Estimated by a model fitted to DFT

{"formula": "silicon", "case": "1NN complex of Se on the Si sublattice with one Co atom in an interstitial position", "xc": "ML-predicted HSE06", "reaction energy gain for Se_Si(0) + Co_i(0) → Se_Si–Co_i(0) [eV]": 0.63}
{"formula": "monoclinic HfO2", "case": "nearest-neighbor pair of a vacancy on the Hf site and Fe substituting for Hf", "xc": "surrogate HSE06", "charge-neutral pair binding energy [eV]": 0.49}
{"formula": "4H-SiC", "sg": "P63mc", "case": "Se_C-Ta_C pair", "xc": "estimated HSE06", "binding energy (attraction positive) for Se_C(0) + Ta_C(+1) → Se_C–Ta_C(+1) [eV]": 0.5}
{"formula": "wurtzite GaN", "case": "nearest-neighbor pair of P in place of one Ga atom and Mo substituting for Ga", "xc": "surrogate HSE06", "binding energy associated with Mo_Ga(0) + P_Ga(+2) → Mo_Ga–P_Ga(+2) [eV]": 0.33}